Machine-learning estimates, not calculations

Q: What does ML-predicted r²SCAN+rVV10 give for BaAgP(101̄0) with a GaSb(110) overlayer?
A: The work of separation is 0.7 J/m².

Task: estimate the ML-predicted r²SCAN+rVV10 result for NdAlO₃(101̄4) with a NbRu(101) overlayer (remark: this method failed a lab check: work of separation).
Answer: work of separation 2.5 J/m²

Q: What does ML-predicted r²SCAN+rVV10 give for Ge(100) with a ZrAl₃(001) overlayer (remark: this method failed a lab check: work of separation)?
A: The work of separation is 2.7 J/m².

Task: estimate the ML-predicted r²SCAN+rVV10 result for Ti₂Se(110) with a Zr₃AlN(010) overlayer.
Answer: work of separation 3.4 J/m²

Q: What does ML-predicted r²SCAN+rVV10 give for cubic C(110) with a Zr₂Se(110) overlayer (remark: this method failed a lab check: work of separation)?
A: The work of separation is 4 J/m².

Q: What does ML-predicted r²SCAN+rVV10 give for ZrNi₃(101̄0) with a LiGa(111) overlayer?
A: The work of separation is 2.3 J/m².

Task: estimate the ML-predicted r²SCAN+rVV10 result for AgInSe₂(110) with a NbIr(101) overlayer (remark: this method failed a lab check: work of separation).
Answer: work of separation 2.1 J/m²

Q: What does ML-predicted r²SCAN+rVV10 give for AgMg(110)/rutile-type OsO₂(110) (remark: this method has passed no lab check, and failed one on pairs that react)?
A: The work of separation is 2.4 J/m².

Q: What does ML-predicted r²SCAN+rVV10 give for Pt₃Ge(211) with a Ta₂C(0001) overlayer?
A: The work of separation is 5.2 J/m².

Task: estimate the ML-predicted r²SCAN+rVV10 result for P63/mmc InSe(0001) on P42/mnm RuIn3(001).
Answer: work of separation 0.4 J/m²

Q: What does ML-predicted r²SCAN+rVV10 give for R-3m Bi(01-12) on P6222 NbSi2(10-10)?
A: The work of separation is 1.7 J/m².

Q: What does ML-predicted r²SCAN+rVV10 give for I4/mmm NbPd3(112) on Cmcm HfSi2(001)?
A: The work of separation is 3.6 J/m².

Q: What does ML-predicted r²SCAN+rVV10 give for ZnSe₂(110) with a Xe(100) overlayer?
A: The work of separation is 0.2 J/m².

Task: estimate the ML-predicted r²SCAN+rVV10 result for Nb₃B₂(100) with a W₂C(111) overlayer.
Answer: work of separation 5.1 J/m²

Q: What does ML-predicted r²SCAN+rVV10 give for Na₃OCl(100) with a LiF(100) overlayer?
A: The work of separation is 0.5 J/m².

Q: What does ML-predicted r²SCAN+rVV10 give for Ni₃C(101̄4) with an YbSi₂(112̄1) overlayer?
A: The work of separation is 4.1 J/m².